README: all listed values are machine-learned estimates of what the stated method would give and should not be cited as calculations or measurements. Some random noise has been added.

Here the binding energy (positive if they attract) (between neutral defects) for Se on As's site next to interstitial Mo in zinc-blende AlAs (F-43m) is given by ML-HSE06 hybrid DFT as -0.1 eV.
The entry for an extra chlorine atom between lattice sites trapped by a complex of one vacancy and four N on adjoining lattice sites in α-germanium records the ML-HSE06 hybrid DFT neutral-interstitial binding energy as 2.71 eV.
When a C–Y defect pair (CO–YGe) in tetragonal GeO₂ is treated with ML-HSE06 hybrid DFT, the E_b (energy released on pairing) for neutral pair from neutral constituents is 0.8 eV.
The best-site segregation energy obtained with ML-r2SCAN meta-GGA for molybdenum at an interstitial site at the interface that silicon (111) forms with zirconium monogermanide (remark: an idealized interface) is -2.2 eV.
Turning to a single boron interstitial in the interfacial region of dinickel phosphide/germanium (001) (remark: an idealized interface), the ML-r2SCAN meta-GGA segregation energy (best interface site versus semiconductor bulk, negative values favour pile-up) amounts to -3.3 eV.
The incremental interstitial binding energy for the Ni_i defect added to the MgV cluster in diamond-cubic Ge (Fd-3m) (remark: all defects neutral), according to ML-HSE06 hybrid DFT, is 2.1 eV.
ML-HSE06 hybrid DFT puts the complex binding energy (neutral pair from neutral constituents, energy cost of separating the pair) for the Nb-Ru pair (Nb_Ge–Ru_Ge) in diamond-cubic Ge (Fd-3m) at 2.0 eV.
The ML-HSE06 hybrid DFT number for the association energy for neutral pair from neutral constituents (positive = bound) of the Sc interstitial paired with a substitutional Cl impurity in diamond cubic Si is 2.0 eV.
Using ML-r2SCAN meta-GGA, we find that the segregation energy (minimum dopant energy over interface sites minus its energy within the semiconductor) for the Au_i defect sitting between the HfRh film and the silicon (001) surface (remark: an idealized interface) is -2.5 eV.
When substitutional nitrogen on the Si site at the interface between MoAl5 and silicon (111) (remark: an idealized interface) is treated with ML-r2SCAN meta-GGA, the best-site segregation energy (interface minus semiconductor interior) is -1.35 eV.
ML-HSE06 hybrid DFT binding energy Eb for neutral pair from neutral constituents (energy released on pairing) for the arsenic–tantalum complex (As_Ge–Ta_i) in zincblende SiGe (F-43m, long-range-ordered alloy): 0.2 eV.
We report the ML-HSE06 hybrid DFT binding energy of the complex (neutral pair from neutral constituents, isolated defects minus complex) for the Ta–Zn complex (Ta_Ge–Zn_Ge) in germanium as 0.84 eV.
